Estimates, from a fitted model

Columns: ML-estimated formation enthalpy [eV per atom]; ML-estimated highest optical phonon frequency [cm^-1]; ML-estimated thermal conductivity [W/(m K)]
Dy-Sc compound DySc2 = -0.10 200 10.8
TiBeO3 (titanium beryllium oxide) = -3.2 910 9.5
TcSi2 (technetium silicide) = -0.42 450 27.8
Sr2BrF3 = -3.8 330 2.09
Fe2PdI8 = -0.28 230 1.00
CsIBr2 = -1.2 190 0.413
CeN2 = -1.3 870 10.9
KBiCl4 (potassium bismuth chloride) = -1.5 260 0.55
KEuO2 (potassium europium oxide) = -2.8 450 4.19
LaAsS4 = -1.1 440 1.56
Fe0.973Rh0.05Sb (iron rhodium antimonide) = -0.10 260 3.75
SiH4 = 0.03 2500 6.9
SrCe0.9Y0.1O2.975 (strontium cerium yttrium oxide) = -3.5 610 3.13
GaF2 = -2.6 600 3.68
Eu2S3 (europium sulfide) = -2.2 280 1.92
BiS0.77Se0.23I = -0.39 280 0.62
Os13O34 (osmium oxide) = -1.0 790 28.1
Co2Se3 (cobalt selenide) = -0.37 280 2.59
Gd1.85Y0.15O3 = -3.8 600 4.06
Os3Te2Se2O14 = -1.0 850 2.32
Ag2MoC2I2O6 = -1.1 1700 1.03
LiSrN (lithium strontium nitride) = -0.60 610 3.42
AgSb (silver antimonide) (space group P21/c) = 0.02 150 18.2
BiOsCl (bismuth osmium chloride) = -0.23 290 2.18
S3Tl2 = -0.24 390 0.74
Tm2Hf2O7 = -3.8 800 1.81
Gd-Os compound GdOs = -0.19 190 19.4
S5Pd2 = -0.24 490 14.7
Ba4Zn3I2O12 = -2.0 710 1.09
Cr2O0.76N0.24 = -0.9 630 7.4
Rb5Hg4Pd2Cl17 (rubidium mercury palladium chloride) = -1.3 350 0.476
Rb2ZrO3 (rubidium zirconium oxide) = -2.8 670 1.56